Estimated by a model fitted to DFT

ML-predicted HSE06 predicts that sulfur substituting for oxygen next to an extra, interstitial nickel atom in rutile (TiO2) (remark: shallow levels aren't counted) has a transition level for +1/0 relative to the VBM of 2.74 eV.
ML-estimated HSE06 gives Si on Zr's site next to interstitial Li in monoclinic ZrO2 a binding energy with pair and constituents neutral of 1.3 eV.
ML-predicted HSE06 gives F on O's site next to Te on O's site in monoclinic HfO2 [P21/c] (remark: shallow levels aren't counted) a ε(+5/+3) − E_V of 1.09 eV.
surrogate HSE06 gives Ca on Al's site next to Zn on Al's site in α-Al2O3 (remark: shallow levels aren't counted) a transition level above valence band (+1/0) of 0.67 eV.
estimated HSE06 predicts that the nearest-neighbour pair of a single Li atom replacing B and one Li atom in place of a host B atom in hexagonal BN has a reaction energy gain for Li_B(-1) + Li_B(-1) → Li_B–Li_B(-2) of 0.97 eV.
estimated HSE06 predicts that Mo on interstitial sites, q = +2 in SiC (3C) has a migration barrier of 2.63 eV.
ML-HSE06 predicts that P substituting for S paired with substitutional Re on the W site at nearest-neighbour distance in bulk 2H-WS2 has an energy lowering upon pairing, P_S(-1) + Re_W(+1) → P_S–Re_W(0) of 0.67 eV.
ML-predicted HSE06 gives a Cr_i interstitial paired with an extra, interstitial iron atom in β-Ga2O3 [C2/m] (remark: shallow levels aren't counted) a ε(+2/+1) referenced to the valence band edge of 3.34 eV.
estimated HSE06 gives the nearest-neighbour pair of the F_i defect and interstitial Ni in diamond cubic Si a charge-neutral pair binding energy of 0.21 eV.
ML-HSE06 predicts that the Fe_Be-Li_Be complex in bromellite (BeO) has a binding energy of the -3 complex of -0.98 eV.
ML-HSE06 predicts that the nearest-neighbour pair of F at an interstitial site and the Ga_i defect in hexagonal GaN has a binding energy (positive if they attract) (Fermi level at the valence band's top) of 0.8 eV.
ML-estimated HSE06 predicts that beryllium in place of one calcium atom next to zirconium replacing a calcium atom in cubic CaF2 (remark: shallow levels aren't counted) has a -1/-2 thermodynamic level below the CBM of 0.48 eV.
ML-estimated r2SCAN gives Re in interstitial configuration with charge +1 in germanium a hopping barrier for long-range diffusion of 1.06 eV.
surrogate HSE06 predicts that a nearest-neighbor pair of I substituting for O and Ga substituting for Si in α-quartz SiO2 has a binding energy of the -1 complex of 0.88 eV.
estimated HSE06 predicts that Ca substituting for Ga paired with N at an As site in cubic GaAs has a binding energy evaluated at the valence band's top of 0.89 eV.
estimated HSE06 predicts that a complex of Sr substituting for In and the O vacancy in InGaZnO4 [P2/m] (an ordered alloy) has a pair binding energy for a Fermi level at mid-gap of 0.89 eV.